These calculated values have been blurred a little, so none is exact.

With approximate HSE, the association energy for (Hf_Al-Mg_Al)′′ from Hf_Al′ + Mg_Al′ (positive = bound) for the complex formed by a Hf substitutional on Al and a Mg substitutional on Al in alpha-alumina (R-3c) is -0.1 eV.
If approximate HSE is used for the complex formed by a Se substitutional and F at an interstitial site in diamond cubic silicon (Fd-3m), the resulting association energy for (Se_Si-F_i)^{×} from Se_Si^{•} + F_i′ (positive = bound) is about 1.4 eV.
Using approximate HSE, we find that the association energy for Fermi energy at the conduction band edge (positive = bound) for B on Si's site next to interstitial F in zinc-blende SiGe (F-43m, an ordered alloy) (remark: B_Si–F_i can rearrange into a lower defect; B_Si(-1) can rearrange into a lower defect; F_i can rearrange into a lower defect) is about -0.3 eV.
Approximate HSE | the complex formed by a Sn substitutional and a Sn substitutional in diamond cubic silicon | association energy for Fermi energy at mid-gap (positive = bound) | -0.32 eV
Turning to F on O's site next to F on O's site in β-Ga2O3 (C2/m), the approximate r²SCAN association energy for (F_O-F_O)^{••} from F_O^{•} + F_O^{•} (positive = bound) amounts to -0.57 eV.
What does approximate PBE0 give for the association energy for (Zn_Al-V_Al)^{••} from Zn_Al^{×} + V_Al^{••} (positive = bound) of Zn on Al's site next to a vacancy of Al in alpha-Al2O3 (R-3c) (remark: Zn_Al–v_Al(+2) can rearrange into a lower defect; Zn_Al–v_Al can rearrange into a lower defect; v_Al(+2) can rearrange into a lower defect; the host may rearrange around v_Al(+2); v_Al can rearrange into a lower defect)? about -0.1 eV.
